Machine-learning estimates, not calculations

## Fm-3m Fe3Al(111) grown on P6_3/mmc Lu(0001)
surrogate r2SCAN+rVV10 results
ideal work of separation (W_sep): 3.5 J m-2

## P6/mmm YB2(10-11) on Fm-3m HoN(100)
surrogate r2SCAN+rVV10 results
remark: this method failed a lab check: work of separation
ideal work of separation (W_sep): 1.9 J m-2

## Pm-3m HoRh(110) grown on P4_2/mnm V8N(100)
surrogate r2SCAN+rVV10 results
ideal work of separation (W_sep): 3.8 J m-2

## Fm-3m Ca(111) grown on I4/mmm VNi3(001)
surrogate r2SCAN+rVV10 results
ideal work of separation (W_sep): 2.5 J m-2